This document contains no calculations or measurements, only machine-learned estimates of what each named method would give. Some random noise has been added.

Note on the Tl(0001)/Ga2O3(100) (β-gallia structure) boundary decorated with an amount of hydrogen equivalent to 0.21 ML (remark: this method failed a lab check: a work of adhesion's change between two substrates): relaxed work of separation with estimated r2SCAN+rVV10 is 0.4 J m-2.
The estimated HSE06 E$_{b}$ for neutral defects (energy cost of separating the pair) for the Pd$_\text{Ge}$–B$_\text{i}$ pair in tetragonal germanium oxide is 3.0 eV.
With the estimated r2SCAN+rVV10 functional, the relaxed separation work for the Ag(001)-on-TiSi2(111) (C49 structure) interface carrying an amount of fluorine equivalent to 0.62 ML (remark: this method has passed no lab check, and failed one on pairs that react) works out to 0.7 J m-2.
Question: For an interstitial gold atom at the Ge(100) face beneath a layer of amorphous SiO2 (remark: an idealized interface; a learned potential made the glass), what is the segregation energy (negative when the best interface site is more stable than a site inside the semiconductor) in estimated r2SCAN? Answer: about -2.4 eV.
Within the estimated r2SCAN approximation, the interfacial work of separation for Si-terminated Ti3SiC2(0001) (312 MAX type) covered first with nitrogen at a coverage of 0.31 ML and then with NiAl(110) (remark: not checked against measurements) takes the value 1.9 J m-2.
The binding energy of the complex (neutral defects, > 0 is attractive) for N on O's site next to interstitial Cu in hexagonal La2O3 (P-3m1), according to estimated HSE06, is about 3.70 eV.
